| compound | space group | system | functional | result |
|---|---|---|---|---|
| CaY2AgP9Pd3 | Pmmm | - | ML-r²SCAN | optical reflectivity R at 550 nm 41.3 % |
| CaNi2P2 | I4/mmm | - | ML-r²SCAN | vibrational energy at 0 K 41.8 meV per atom |
| TbPt2B2 | Fddd | - | ML-r²SCAN | mean imaginary dielectric constant ε₂ due to interband transitions at wavelengths of 800 to 2500 nm 28.1 |
| RbZnF3 | Pnma | for T = 300 K | ML-r²SCAN | median vg of heat-carrying phonons 2.16 km/s |
| Ta6NiMg | Pm-3 | - | ML-r²SCAN | SOC-corrected formation energy 0.05 eV/atom |
| Bi6IrCu2 | Immm | - | ML-r²SCAN | largest principal plasma frequency 3.83 eV |
| Mg2TeAs | Amm2 | - | ML-r²SCAN | imaginary part of the dielectric function at 633 nm 3.5 |
| ordered Ti5Se0.5S1.5 | P4mm | - | ML-r²SCAN+rVV10 | cohesive energy of the solid 5.34 eV/atom |
| Y3N4H3 | R3m | - | ML-r²SCAN | volume per atom 11.9 A^3/atom |
| MgV3ScO8 | Cm | - | ML-r²SCAN+U shifted to the HSE06 gap | optical absorption edge at 1 μm⁻¹ (direct transitions only) 2.27 eV |
| Fr2PuCl6 | P-3m1 | - | ML-r²SCAN+rVV10 and HSE06 | lattice contribution to the permittivity ε_latt 3.45 |
| Y3SiGa3 | C2/m | - | ML-r²SCAN | hyperbolic bandwidth 0.000 eV |
| ZnIn2SeS3 | P1 | - | ML-r²SCAN+rVV10 shifted to the HSE06 gap | Δn (long-wavelength limit) 0.035 |
| Ba2Mn3AlGe4 | P-31c | - | ML-r²SCAN | plasma frequency along the direction where it is lowest 1.00 eV |
| CsBrF4 | C2/c | - | ML-r²SCAN shifted to the HSE06 gap | index of refraction at 589 nm 1.63 |
| La3ZrNi2 | Immm | - | ML-r²SCAN | minimum reflectance of the dip 51.9 % |